Surrogate-model predictions for known or invented materials (not simulated directly):

ML-r²SCAN+U gives the (110) facet of IrO5P in Pna2_1 (from the bulk band edges) an ionisation energy of 8.24 eV. ML-r2SCAN gives amorphous B15Ni49Si31Zr5 (remark: a learned potential made the glass) a formation energy E_f of -0.33 eV atom⁻¹. ML-r²SCAN+rVV10 predicts that NaKCdBr4 in I222 has a mh* of 2.25 m₀. ML-r²SCAN+rVV10 predicts that rhombohedral CuGaO2(01-12) with a rhombohedral NaErS2(10-14) overlayer (remark: this method failed a lab check) has an interfacial work of separation of 0.82 J m⁻². ML-r2SCAN predicts that the (110) facet of AlCa in Cmcm has a work function φ of 2.59 eV. ML-r2SCAN predicts that the (110) facet of Ir5Ta4Zr in P4/mmm has a work function φ of 4.53 eV. ML-r2SCAN predicts that the (211) facet of La12Ni4Pt6V7 in P4mm has a work function φ of 2.89 eV. an ML model of a calculation of effective masses (r²SCAN on HSE06's structure, without spin-orbit coupling) predicts that As2O7Sn in P6_3/m has an average hole effective mass of 7.0 m₀. an ML model of a dielectric-dependent hybrid with spin–orbit coupling gives the BaHf0.25Sn0.75O3/K0.5Na0.5TaO3 heterojunction, pseudomorphic on AgNbO3(001) (remark: this method failed a lab check) a ΔEv (BaHf0.25Sn0.75O3 relative to K0.5Na0.5TaO3) of -0.20 eV. ML-r²SCAN with HSE06's shift gives amorphous Ti0.52La0.42Ta0.06O1.82 (remark: a learned potential made the glass; this method failed a lab check) an estimated Tauc optical gap of 4.45 eV. ML-r²SCAN+rVV10 predicts that the (001) facet of Al4Au3PdY2 in P-4m2 has a surface energy per unit area of 1.71 J m⁻². ML-r²SCAN with HSE06 band edges gives substitutional silicon on the antimony site in GaSb in F-43m (remark: further charges may be stable) a (−1/0) thermodynamic transition level above the valence band edge of 0.01 eV.